Predictions of a model fitted to DFT for possibly hypothetical materials (not simulated directly)

compound, symmetry, case, method, formation energy of a close antisite pair [eV]
InIr2Si2, "P4/nmm, no. 129", "single Ir ↔ Si site swap, charge: 0", ML-DFT (r2SCAN), 2.16